{"compound": "hafnium niobium phosphide (Hf2NbP)", "space_group": "Pnma, no. 62", "method": "ML-r²SCAN", "states at the Fermi level [per eV per atom]": 0.500}
{"compound": "C4H12N14O2", "space_group": "P21/c, no. 14", "system": "at 300 K", "method": "ML-r²SCAN+rVV10", "lattice thermal diffusivity [mm²/s]": 1.11}